Surrogate-model predictions

Q: What does estimated r²SCAN+rVV10 give for P63/mmc InGaO3(0001) on Fm-3m ThO2(111)?
A: The work of separation is 1.38 J m-2.